Formula & Theory & Remark & Ideal work of separation [J m-2] \\
\hline
MgCu$_2$ (100)/calcium oxide (100) interface & ML-r2SCAN+rVV10 & this method failed a lab check & 0.95 \\
zirconium (10$\bar{1}$0)/BaCu$_4$S$_3$ (011) interface & ML-r2SCAN+rVV10 & this method failed a lab check & 2.92 \\
calcium (110)/iridium (111) interface & ML-r2SCAN+rVV10 & this method failed a lab check & 3.08 \\
ε-GaSe (0001)/iron palladium (100) interface & ML-r2SCAN+rVV10 & this method failed a lab check & 0.99 \\
calcium fluoride (111)/tantalum tetratelluride (100) interface & ML-r2SCAN+rVV10 & this method failed a lab check & 0.21 \\
Pd$_3$Sn (110)/cubic lanthanum aluminate (100) interface & ML-r2SCAN+rVV10 & this method failed a lab check & 1.73 \\
Ba$_2$Nb$_5$O$_9$ (001)/SrZn$_2$P$_2$ (0001) interface & ML-r2SCAN+rVV10 & this method failed a lab check & 1.00 \\
Ti$_3$B$_4$ (001)/fcc tin (111) interface & ML-r2SCAN+rVV10 & this method failed a lab check & 2.40 \\
iron palladium (001)/Gd$_3$GaO$_6$ (110) interface & ML-r2SCAN+rVV10 & this method failed a lab check & 1.55 \\
palladium (110)/cubic carbon (100) interface & ML-r2SCAN+rVV10 & this method failed a lab check & 4.19 \\
iridium oxide (100)/ruthenium diselenide (100) interface & ML-r2SCAN+rVV10 & this method failed a lab check & 1.75 \\
titanium disilicide (111) (Fddd)/monoclinic gallium oxide (100) interface & ML-r2SCAN+rVV10 & this method failed a lab check & 0.55 \\
gold (100)/Sr$_2$ZnN$_2$ (001) interface & ML-r2SCAN+rVV10 & this method failed a lab check & 1.18 \\
Th$_3$Sb$_4$ (110)/tin diselenide (0001) interface & ML-r2SCAN+rVV10 & this method failed a lab check & 1.14 \\
Pt$_6$Si$_5$ (001)/chromium dioxide (100) interface & ML-r2SCAN+rVV10 & this method failed a lab check & 2.78 \\
silver tetrafluoroaurate (110)/strontium bismuth tantalate (100) interface & ML-r2SCAN+rVV10 & this method failed a lab check & 0.90 \\
praseodymium dihydride (111)/InGaP$_2$ (100) [zincblende (110)] interface & ML-r2SCAN+rVV10 & this method failed a lab check & 1.51 \\
Pm-3m SrTiO3(100) on P63/mmc Pm(0001) & ML-r2SCAN+rVV10 & this method failed a lab check & 2.87 \\
BaHfN$_2$ (001)/iron rhodium (110) interface & ML-r2SCAN+rVV10 & this method failed a lab check & 1.23 \\
cadmium telluride (111)B/barium ditelluride (100) interface & ML-r2SCAN+rVV10 & this method failed a lab check & 0.67 \\
mercuric iodide (001)/bismuth oxyfluoride (001) interface & ML-r2SCAN+rVV10 & this method failed a lab check & 0.25 \\
LaCu$_2$ (10$\bar{1}$0)/titanium (10$\bar{1}$0) interface & ML-r2SCAN+rVV10 & this method failed a lab check & 3.91 \\
R-3c PrAlO3(01-12) on P-3m1 La2O2S(0001) & ML-r2SCAN+rVV10 & this method failed a lab check & 1.48 \\
Pmmn Cu3Al(021) on Fm-3m ThSe(100) & ML-r2SCAN+rVV10 & this method failed a lab check & 1.82 \\